Rough figures, taken from calculations and perturbed at random

{"formula": "hafnon (HfSiO4)", "case": "La on Hf's site next to N on O's site", "xc": "approximate HSE06", "remark": "La_Hf–N_O(+1) has rearranged away from the named sites; the host may rearrange around La_Hf–N_O(+1)", "E(+1/0) − E_VBM [eV]": 2.12}
{"formula": "polar orthorhombic HfO2", "case": "C substituting for O next to F on the O sublattice", "xc": "approximate HSE06", "ε(+1/-1) − E_V [eV]": 2.27}
{"formula": "4H-SiC", "sg": "P63mc", "case": "S on C's site next to S on C's site", "xc": "approximate HSE06", "transition level above valence band (+2/+1) [eV]": 2.24}
{"formula": "alpha-Al2O3", "sg": "R-3c", "case": "Mg on Al's site next to a vacancy of O", "xc": "approximate HSE06", "remark": "at or just beyond a band edge in HSE06", "ε(-1/-3) − E_V [eV]": 8.47}
{"formula": "InGaZnO4", "sg": "P2/m", "case": "Sn_Ga-W_In pair, an ordered alloy", "xc": "approximate HSE06", "remark": "Sn_Ga–W_In(+3) can rearrange into a lower defect; Sn_Ga–W_In(+2) can rearrange into a lower defect", "ε(+3/+2) − E_V [eV]": 2.39}
{"formula": "β-Ga2O3", "case": "N_O-Sn_Ga complex", "xc": "approximate HSE06", "location of ε(+1/0) above the valence band edge [eV]": 1.55}
{"formula": "HfZrO4", "sg": "Pc", "case": "nearest-neighbor pair of Y at a Zr site and Mg on the Hf site, an ordered alloy", "xc": "approximate HSE06", "remark": "the host may rearrange around Mg_Hf–Y_Zr(+1); the host may rearrange around Mg_Hf–Y_Zr(0)", "+1/0 level, VBM-referenced [eV]": 0.49}
{"formula": "monoclinic ZrO2", "case": "Mg-on-Zr substitution and C on the O sublattice on neighbouring sites", "xc": "approximate HSE06", "ε(0/-2) − E_V [eV]": 3.52}